melt-quenched amorphous zinc gallium oxide (Ga/(Zn+Ga) = 0.19) was studied in ML-r²SCAN+rVV10 (remark: a learned potential made the glass), where its gravimetric density equals 5.41 g/cm³.